Estimates for ideal, clean interfaces

ML-r²SCAN+rVV10 predicts that Ag(111) on HfO2(−111) (baddeleyite structure) (remark: this method failed a lab check: a work of adhesion's change between two substrates) has an ideal work of separation (W_sep) of 0.76 J/m².

ML-r²SCAN+rVV10 gives Immm LiC(101) on P63/mmc AgAlO2(11-20) a separation work of 0.9 J/m².

ML-r²SCAN+rVV10 gives DyH2(111) on a MoP2(021) substrate a separation work of 2.06 J/m².

ML-r²SCAN+rVV10 gives Pm-3m VTc(111) on Pnma TiSi(001) a separation work of 4.05 J/m².